Estimates, from a fitted model

Columns: ML-estimated band-gap energy [eV]; ML-estimated hardness [HV]; ML-estimated thermal conductivity [W/m·K]; ML-estimated bulk modulus [GPa]
GdNi2VTa6O21: 3.03, 1000, 2.3, 183
In0.2Cs0.8Sb2Se4Br: 1.50, 80, 0.46, 18.0
Ag1.04Cu1.96PS4: 2.44, 290, 0.80, 80
Ge3Bi2S6: 1.09, 120, 1.0, 33.9
Cs0.5K0.5ScW2O8: 4.14, 504, 2.2, 43.0
NbAg3Se4: 2.05, 140, 1.0, 23.1
Na3LaSb2: 0.76, 190, 1.6, 33.1
La2MnRuO6: 0.62, 900, 2.5, 145
Sc2B(PO4)3: 6.61, 1000, 5.1, 77
Zn0.3Cd0.7Te: 1.70, 80, 2.6, 43.6
K2Er2Sb2Se9: 1.42, 140, 0.80, 28.1
Gd2CBr2: 0.46, 270, 2.8, 35.8
CsEu2NO4: 2.17, 450, 2.3, 72
Ge0.01TeSn0.99: 0.22, 55, 3.2, 38.1
Cs6Tl4Pt3O15: 1.86, 270, 1.3, 41.9
KSb2AsO8: 3.55, 430, 4.0, 55
Ge0.96Sn0.04Se: 1.12, 130, 1.3, 34.4
AuInO2: 1.79, 490, 10, 153
Sb2TeO6: 3.40, 563, 2.6, 55
Cs2TeBr4I1.94Cl0.06: 1.79, 76, 0.38, 13.6
Co2Ti0.03Si0.97O4: 3.60, 800, 3.7, 150
Er2FeS4: 1.54, 340, 1.9, 77
RbNdS2O8 (Pbcn): 7.25, 280, 1.7, 49.4
SbPbCl0.99Br0.01O2: 2.75, 130, 0.9, 50
BaZrSe2.2S0.8: 1.38, 240, 0.9, 61
AgB3P2S10: 2.77, 240, 2.0, 20.5
Cs0.8K0.2Cu3S2 (C2/m): 1.47, 120, 0.55, 41.6
FeSnPS: 0.43, 370, 3.7, 78
Na2Sn2Hg3Se8: 1.81, 100, 0.54, 23.0
Cs3Ga3Sb4: 0.75, 190, 1.3, 21.3
Pb0.76Mn0.24S (Fm-3m): 1.11, 110, 0.9, 48.5
Se0.9S0.1 (P3121): 1.92, 71, 1.2, 15.2